Estimates, from a fitted model

Columns: ML-estimated enthalpy of formation [eV/atom]; ML-estimated Debye temperature [K]; ML-estimated thermal conductivity [W/(m K)]
O6Zn, -0.29 330 2.1
Ca10Ir2O26Sm3Ta3, -3.1 420 1.4
CrPd8, -0.08 290 33
As5LaSi3, -0.47 290 2.5
CCs, -0.02 120 1.5
BaFe2O7ZnZr, -2.5 430 2.9
MgP, -0.68 460 3.6
V5W4, -0.06 350 60
AgRu, 0.38 310 44
Bi2F5, -2.3 250 1.1
AlV2Au, -0.25 350 15
RbSi10, -0.05 490 17
Ge3Ni3O12Sc2, -2.3 580 5.2
Rb3.96Cs0.04CdBr6, -1.8 130 0.54
BI3O9, -0.67 250 1.5
Br4Te, -0.39 110 0.54